ML estimates for known or invented materials (not simulated directly):

Calculations on interstitial H in La6SeO12 [R-3] with ML-DD-RSH-CAM (remark: further charges may be stable) yield an E(+/0) - E$_{VBM}$ of 3.41 eV.
Calculations on a copper dopant on an oxygen site in In$_{2}$SnO$_{5}$ (indium tin oxide) [Cmcm, No. 63] with ML-hybrid DFT (HSE06) (remark: further charges may be stable) yield an E(+/0) - E$_{VBM}$ of 2.61 eV.